Crystal; Theory; Remark; Predicted E_Tauc [eV]
amorphous Se-Ge-Al (39 at.% Ge and 14 at.% Al, balance Se); ML-r2SCAN with HSE06's shift; "a learned potential made the glass; this method failed a lab check"; 1.0
amorphous Se-Ge-Te (23 at.% Ge and 8 at.% Te, balance Se); ML-r2SCAN with HSE06's shift; "a learned potential made the glass; this method failed a lab check"; 1.6